Estimated by a model fitted to DFT

ML-predicted HSE gives the Te_O-Na_i associate in α-quartz SiO2 [P3_221, trigonal] a pair binding energy for Te_O^0 + Na_i^+1 ⇌ (Te_O-Na_i)^+1 (energy cost of separating the pair) of 0.28 eV.

estimated HSE predicts that the Ca_Ga-Nb_Ga associate in GaN has a pair binding energy for Ca_Ga^-1 + Nb_Ga^+2 ⇌ (Ca_Ga-Nb_Ga)^+1 (energy cost of separating the pair) of 1.23 eV.

ML-predicted HSE predicts that Mg on In's site next to Y on In's site in bixbyite In2O3 [Ia-3] has a pair binding energy for Mg_In^-1 + Y_In^0 ⇌ (Mg_In-Y_In)^-1 (energy cost of separating the pair) of 0.03 eV.

surrogate HSE gives the Lu_Hf-Zr_Hf associate in HfO2 [Pca2_1, orthorhombic] a pair binding energy for Lu_Hf^0 + Zr_Hf^0 ⇌ (Lu_Hf-Zr_Hf)^0 (energy cost of separating the pair) of -0.01 eV.

estimated HSE predicts that the P_C-Li_i associate in 4H-SiC has a pair binding energy for P_C^+1 + Li_i^-1 ⇌ (P_C-Li_i)^0 (energy cost of separating the pair) of 0.9 eV.

estimated HSE gives the Sc_Al-N_i associate in corundum (Al2O3) a pair binding energy for Sc_Al^0 + N_i^+3 ⇌ (Sc_Al-N_i)^+3 (energy cost of separating the pair) of 0.4 eV.

estimated HSE predicts that Sb on Si's site next to interstitial vanadium (V, which isn't a vacancy) in diamond cubic Si [Fd-3m] has a pair binding energy for Sb_Si^+1 + vanadium_i^0 + e⁻ ⇌ (Sb_Si-vanadium_i)^0 (energy cost of separating the pair) of 0.34 eV.

estimated HSE predicts that C on S's site next to interstitial vanadium (V, which isn't a vacancy) in 2H-MoS2 [P63/mmc] has a pair binding energy for neutral pair from neutral constituents (energy cost of separating the pair) of 2.81 eV.